C$_5$H$_3$BrN$_2$Al in P2$_1$/c, No. 14
functional: ML-r²SCAN+rVV10
m$_h$* (DOS): 8 m_0

B$_8$H$_{10}$Br$_2$ in P$\bar{3}$m1, No. 164
functional: ML-r²SCAN+rVV10
m$_h$* (DOS): 6 m_0

CuAl$_4$O$_8$ in R$\bar{3}$m, No. 166
functional: ML-r²SCAN+U
m$_h$* (DOS): 6 m_0

Al$_2$SeF$_4$ in Cmmm, No. 65
functional: ML-r²SCAN+rVV10
m$_h$* (DOS): 3.2 m_0

C$_{14}$H$_{12}$NaN$_2$O$_{10}$ in P$\bar{1}$, No. 2
functional: ML-r²SCAN+rVV10
m$_h$* (DOS): 10 m_0

BaSr$_2$Ca$_7$Se$_{10}$ in P2, No. 3
functional: ML-r²SCAN+rVV10
m$_h$* (DOS): 1.1 m_0

PuAs2O6F2 in C2/m
functional: ML-r²SCAN+rVV10
m$_h$* (DOS): 6 m_0

TaMn2Zn2Co6Rh3S16 in Pmna
functional: ML-r2SCAN
m$_h$* (DOS): 2.9 m_0

Fr6Cs3RbPu2F18 in P4bm
functional: ML-r2SCAN
m$_h$* (DOS): 19 m_0

C$_{26}$H$_{26}$Cu$_2$N$_8$O$_8$ in P$\bar{1}$, No. 2
functional: ML-r²SCAN+rVV10
m$_h$* (DOS): 12 m_0

K$_2$TlVCl$_6$ in C2/m, No. 12
functional: ML-r²SCAN+U+rVV10
m$_h$* (DOS): 5 m_0

Be$_2$Fe$_7$Ge$_{12}$N$_8$O$_{14}$ in Pna2$_1$, No. 33
functional: ML-r2SCAN
m$_h$* (DOS): 9 m_0